HgIn$_2$SSe$_3$ in P$\bar{1}$ | ML-r2SCAN+rVV10 | hole effective mass 0.86 m₀
AgNi$_2$O$_6$Se in P1 | ML-HSE06 hybrid DFT | E$_{form}$ -0.77 eV atom⁻¹
monolayer MoSSe (Se side down)/gold(100) interface | ML-r2SCAN+rVV10 with HSE06 band edges (remark: this method failed a lab check) | E$_c$ − E$_F$ at the interface 0.94 eV
Na(110) on Na2O(111) (antifluorite structure) | ML-r2SCAN+rVV10 with HSE06 band edges | E$_c$ − E$_F$ at the interface 1.09 eV